Estimates, from a fitted model

For each compound: ML-estimated Young's modulus [GPa]; ML-estimated thermal expansion coefficient α [10⁻⁶/K]; ML-estimated heat of formation [eV/atom]; ML-estimated volume per atom [Å³]; ML-estimated shear modulus μ [GPa]
Gd0.033Lu1.617Ni21B6 [Fm-3m] | 240, 10.7, -0.33, 10.34, 89
AlO4SiTi6 | 250, 10.9, -2.13, 11.84, 98
Ti3SiGe2 | 220, 10.5, -0.72, 15.63, 87
Sb5ClO7 | 49, 15.5, -1.42, 17.81, 20.3
Fe4Ga | 170, 12.2, -0.09, 12.30, 65
VGe2BiO8 | 110, 6.5, -1.88, 13.10, 41.6
Ti0.7W0.3C [Fm-3m] | 518, 7.3, -0.77, 10.26, 220
Cd2Ge0.75Pd2.25O8 | 140, 7.7, -1.01, 11.53, 53